Estimated by a model fitted to DFT

{"formula": "SiGe, ordered as zinc blende (the real alloy is random)", "case": "Sb on Si's site next to Sc on Ge's site", "xc": "surrogate HSE06", "binding energy with pair and constituents neutral [eV]": 1.73}
{"formula": "monoclinic Ga2O3", "case": "complex of H at an interstitial site and As at a site normally held by Ga at nearest-neighbour separation", "xc": "ML-estimated HSE06", "binding energy (positive if they attract) (between neutral defects) [eV]": 0.44}
{"formula": "HfZrO4", "sg": "Pc", "case": "Na_Hf-Y_Zr pair, an ordered alloy", "xc": "ML-predicted HSE06", "binding energy (positive if they attract) (Na_Hf(+1) + Y_Zr(-1) → Na_Hf–Y_Zr(0)) [eV]": 0.71}
{"formula": "4H-SiC", "case": "complex of a single Y atom replacing C and F on the C sublattice at nearest-neighbour separation", "xc": "ML-HSE06", "neutral binding energy [eV]": 3.3}
{"formula": "HfO2", "sg": "Pca21", "case": "carbon at an oxygen site next to tungsten substituting for hafnium", "xc": "estimated HSE06", "remark": "shallow levels aren't counted", "location of ε(-6/-8) above the valence band edge [eV]": 6.02}
{"formula": "diamond cubic Si", "sg": "Fd-3m", "case": "S on Si's site next to interstitial vanadium (V, which isn't a vacancy)", "xc": "ML-estimated HSE06", "binding energy of the complex (energy released on pairing) for Fermi level at the conduction band minimum [eV]": 1.65}
{"formula": "wurtzite GaN", "case": "substitutional germanium on the gallium sublattice next to tungsten replacing a gallium atom", "xc": "ML-estimated HSE06", "remark": "shallow levels aren't counted", "transition level above valence band (+2/+1) [eV]": 2.49}
{"formula": "wurtzite ZnO", "sg": "P63mc", "case": "complex of I substituting for O and Ti in place of one Zn atom", "xc": "ML-predicted HSE06", "binding energy (positive if they attract) (I_O(+1) + Ti_Zn(+1) → I_O–Ti_Zn(+2)) [eV]": -0.49}
{"formula": "fluorite CaF2", "case": "N at an interstitial site and a single S atom replacing F side by side", "xc": "surrogate HSE06", "binding energy (positive if they attract) (Fermi level at the conduction band's bottom) [eV]": -0.11}
{"formula": "wurtzite AlN", "case": "Fe on Al's site next to Ga on Al's site", "xc": "surrogate HSE06", "remark": "shallow levels aren't counted", "+1/0 level relative to the VBM [eV]": 0.44}
{"formula": "monoclinic ZrO2", "case": "Cd at a site normally held by Zr and one Na atom in place of a host Zr atom on neighbouring sites", "xc": "surrogate HSE06", "remark": "shallow levels aren't counted", "-2/-3 level relative to the VBM [eV]": 1.54}
{"formula": "sapphire (Al2O3)", "case": "fluorine at an oxygen site paired with a nitrogen atom at an interstitial site", "xc": "surrogate HSE06", "charge-conserving binding energy for F_O(+1) + N_i(0) → F_O–N_i(+1) [eV]": 0.3}
{"formula": "bulk hexagonal BN", "case": "Sc at a site normally held by B paired with As substituting for N at nearest-neighbour distance", "xc": "estimated HSE06", "remark": "shallow levels aren't counted", "0/-1 level relative to the VBM [eV]": 4.5}
{"formula": "germanium", "case": "substitutional C on the Ge sublattice next to a C atom at an interstitial site", "xc": "estimated HSE06", "defect-pair binding energy for C_Ge(0) + C_i(0) → C_Ge–C_i(0) [eV]": 1.49}
{"formula": "cubic Y2O3", "sg": "Ia-3", "case": "Cu_i defect and an extra Mn atom between lattice sites side by side", "xc": "ML-estimated HSE06", "remark": "shallow levels aren't counted", "(+4/+3) level measured from the valence band maximum [eV]": 1.55}
{"formula": "low quartz (silica)", "case": "complex formed by a rhenium-for-silicon substitution and vanadium at an interstitial site", "xc": "ML-HSE", "E_bind (> 0 is attractive) for Re_Si^1+ + vanadium_i^2+ ⇌ (Re_Si–vanadium_i)^3+ [eV]": -1.44}